Values estimated by a neural network for real and hypothetical materials (not first-principles results).

Formula & Symmetry & System & Method & Remark & (+/0) thermodynamic transition level above the valence band edge [eV] \\
\hline
GaN & P63mc & Au on N's site & ML-DFT-HSE06 & further charges may be stable & 1.3 \\
monocalcium silicate & C2/c, monoclinic & O vacancy & ML-DFT-HSE06 & further charges may be stable & 3.0 \\